triclinic Ca$_{2}$Mg$_{3}$Zn$_{2}$HgTe$_{8}$ [P1], neutral vacancy on the Ca sublattice, calcium chemical potential at its upper limit by ML-r2SCAN+rVV10 → energy of formation 5.12 eV
YPt$_{2}$/6H-SiC (0001) by ML-r2SCAN with HSE06 band edges (remark: this method failed a lab check) → Schottky barrier to the conduction band 1.42 eV
NiZn/Ge (110) by ML-r2SCAN with HSE06 band edges (remark: this method failed a lab check) → Schottky barrier to the conduction band 0.50 eV
tetragonal La$_{2}$Ir$_{3}$PtP$_{4}$ [P-4m2] by ML-hybrid DFT (HSE06) → predicted bandgap 0.00 eV
Nb [Im-3m], dilute Rh solute by ML-DFT (r2SCAN) → solution energy relative to the elemental solute -1.41 eV
monoclinic Hf$_{2}$Cu$_{3}$O$_{7}$ [C2] by ML-r2SCAN+U → predicted bandgap 1.23 eV
La2In3Ge3 [Pmmm] by ML-DFT (r2SCAN) → bulk modulus 61 GPa
TiN/6H-SiC (000-1) by ML-DFT (r2SCAN) → energy per unit interface area 1.20 J m⁻²
bilayer HfO2 by ML-r2SCAN+rVV10 (remark: this method failed a lab check) → work of separation 0.425 J m⁻²
orthorhombic MoPt$_{2}$Si$_{3}$(110) [Pmc2$_{1}$] by ML-DFT (r2SCAN) → surface energy γ 1.81 J m⁻²
amorphous Y$_{0.8}$Ga$_{0.2}$O$_{1.5}$/4H-SiC insulator-semiconductor interface by ML-r2SCAN with hybrid band edges (remark: a learned potential made the glass; this method failed a lab check) → ΔE$_{c}$ (insulator relative to the semiconductor) -0.09 eV
amorphous Co66Si34 oxynitride with 39% N by ML-r2SCAN+rVV10 (remark: a learned potential made the glass) → Young's modulus (Y) 115 GPa
amorphous Dy$_{2}$Si$_{2}$O$_{7}$/GaP insulator-semiconductor interface by ML-r2SCAN with hybrid band edges (remark: a learned potential made the glass; this method failed a lab check; 4f levels left out) → ΔE$_{c}$ (insulator relative to the semiconductor) 2.20 eV
trigonal Rb$_{3}$YbP$_{2}$O$_{8}$ [P-3m1] by ML-DFT (r2SCAN) → valence-band hole effective mass 9.1 m₀
gallium-antimony-selenium-sulfur glass (8 at.% Ga, 5 at.% Sb, 77 at.% Se and 10 at.% S) by ML-r2SCAN+D3 (remark: a learned potential made the glass) → predicted band gap E$_{g}$ excluding band-tail states 1.32 eV
germanium-tellurium-selenium glass (45 at.% Ge, 36 at.% Te and 19 at.% Se) by ML-r2SCAN with HSE06's shift (remark: a learned potential made the glass; this method failed a lab check) → predicted optical band gap E$_{g}$ from the Tauc plot 0.51 eV
monoclinic Sm$_{3}$Sc$_{2}$CuTe$_{13}$ [P2/m] by ML-DFT (r2SCAN) (remark: 4f levels left out) → predicted bandgap 0.00 eV
Al$_{0.9375}$Ga$_{0.0625}$P/AlAs$_{0.5625}$P$_{0.4375}$ heterostructure, strained to Zn$_{0.875}$Cd$_{0.125}$Se (001) by ML-HSE06 + SOC (remark: this method failed a lab check) → ΔE$_{c}$ (second layer relative to the first layer) 0.19 eV
RbSmSe$_{2}$ (0001)/PbF$_{2}$ (111) by ML-r2SCAN+rVV10 with HSE06 band edges (remark: 4f levels left out) → ΔE$_{v}$ (film relative to the substrate) 4.65 eV
Zn-Sn-Ga-O glass (cation ratio Zn:Sn:Ga = 45:41:14) by ML-r2SCAN+rVV10 (remark: a learned potential made the glass) → mass per unit volume 6.10 g/cm³
I-42d ZnGeAs2(100) on F-43m InP(110) by ML-r2SCAN+rVV10 (remark: this method failed a lab check) → work of separation 1.08 J m⁻²
TaPt2B [P4/nmm] by ML-DFT (r2SCAN) → predicted bandgap 0.00 eV
tantalum-tellurium-sulfur glass (11 at.% Ta, 13 at.% Te and 76 at.% S) by ML-r2SCAN+rVV10 (remark: a learned potential made the glass) → mass per unit volume 3.43 g/cm³
GdInO3 [Pnma], interstitial Gd by ML-hybrid DFT (HSE06) (remark: further charges may be stable) → ε(+1/0) − E$_{v}$ 4.27 eV